Predictions of a model fitted to DFT for materials that may not exist

a-Si–As–Sb–Se (9 at.% Si, 27 at.% As, 8 at.% Sb and 56 at.% Se); ML-r2SCAN+D3 (remark: a learned potential made the glass); estimated Eg excluding tail states 1.79 eV
a-As–Sb–Se (12 at.% As, 47 at.% Sb and 41 at.% Se); ML-r2SCAN+rVV10 (remark: a learned potential made the glass); Young's modulus E 23.3 GPa
CsSnF5 (Cm); ML-hybrid DFT (HSE06); estimated energy gap 6.99 eV
interface between AgMg(110) and rock salt-structured SrO(001); ML-r2SCAN+rVV10 with HSE06 band edges; ΦBn 1.88 eV
Fm-3m CaS(100) on F-43m AlSb(110); ML-r2SCAN+rVV10 (remark: this method failed a lab check); ideal work of separation 0.39 J m⁻²
Ta2Te (I4/mcm); ML-PBEsol + SOC; electrical resistivity at 300 K 125 micro-ohm cm
B3 BeTe(100)/orthorhombic K2S3(100) heterostructure; ML-r2SCAN+rVV10 with HSE06 band edges; valence-band edge of the film above that of the substrate 0.91 eV
BiCuP2Te6 (R-3); ML-r2SCAN+rVV10; estimated energy gap 0.83 eV
a-Al-La-O-N (cation ratio Al:La = 83:17, N/(N+O) = 0.34); ML-DFT (r2SCAN) (remark: a learned potential made the glass); formation energy E_f -2.53 eV per atom
LaScO3/Ca0.5Pb0.5HfO3 on BaHf0.5Sn0.5O3(001); an ML model of a dielectric-dependent hybrid + SOC (remark: this method failed a lab check); conduction-band edge of the second layer above that of the first layer -0.73 eV
ErY2CuO6 (P1), (1-10) surface plane; ML-DFT (r2SCAN); surface formation energy 1.11 J m⁻²
hexagonal ScB2(0001) on a cubic HfO2(111) substrate; ML-r2SCAN+rVV10 with HSE06 band edges (remark: this method failed a lab check); ΦBn 0.95 eV
CaSe2 (P21/c); ML-r2SCAN+rVV10 (remark: without LO-TO splitting); highest phonon wavenumber at q = 0 (without LO–TO splitting) 244 1/cm
Zr2Si on diamond(110); ML-r2SCAN with HSE06 band edges (remark: this method failed a lab check); ΦBn 4.29 eV
Ba3Zr5ZnBi6 (P4/mmm), (111) surface plane; ML-DFT (r2SCAN); vacuum work function 3.38 eV
gallium bismuthide (F-43m), (210) surface plane; ML-DFT (r2SCAN); surface formation energy 0.51 J m⁻²
ScMoRh6 (P4/mmm); ML-DFT (r2SCAN); estimated energy gap 0.00 eV
Al0.6875In0.3125P/AlSb0.625P0.375 heterojunction on a (001) GaAs substrate; ML-HSE06 + SOC (remark: this method failed a lab check); valence-band edge of the first layer above that of the second layer -1.13 eV
CaMgAsCl (R-3m); ML-r2SCAN and r2SCAN+rVV10; high-frequency dielectric constant 4.95
Sr2YInS5 (P-1), (100) surface plane; ML-DFT (r2SCAN); surface formation energy 0.59 J m⁻²
SrTi0.25Hf0.75O3/BiScO3 heterojunction on a (001) LaSc0.25In0.75O3 substrate; an ML model of a dielectric-dependent hybrid + SOC (remark: this method failed a lab check); conduction-band edge of the second layer above that of the first layer -0.46 eV
Co–Ta–Ni metallic glass (83 at.% Co, 10 at.% Ta and 7 at.% Ni); ML-DFT (r2SCAN) (remark: a learned potential made the glass; the modulus is about 15% above a fully relaxed glass's); Young's modulus E 163 GPa
Li2TaO3 (Cmcm); ML-DFT (r2SCAN) (remark: without LO-TO splitting); highest phonon wavenumber at q = 0 (without LO–TO splitting) 761 1/cm
In(101) contact to 1L-PtTe2; ML-r2SCAN+rVV10 with HSE06 band edges (remark: this method failed a lab check); ΦBn 0.60 eV